Machine-learning estimates.

Calculations on a-Ge-Te-S-Se (18 at.% Te, 11 at.% S and 6 at.% Se, balance Ge) with ML-r²SCAN+rVV10 (remark: a learned potential made the glass) yield a density ρ of 5.00 g/cm³.

With ML-r²SCAN+rVV10, we obtain for amorphous silicon phosphorus aluminum oxide (P/(Si+P+Al) = 0.35, Al/(Si+P+Al) = 0.09) (remark: a learned potential made the glass) a density ρ of 2.33 g/cm³.